Estimated by a model fitted to DFT

- monoclinic HfO2, Y_Hf–Be_Hf center: estimated DFT-HSE06 complex binding energy (energy released on pairing) for neutral defects 1.48 eV
- 4H-SiC [P63mc], Zn on Si's site next to interstitial C: estimated DFT-HSE06 complex binding energy (energy released on pairing) for Zn_Si′ + C_i•• ⇌ (Zn_Si–C_i)• 2.67 eV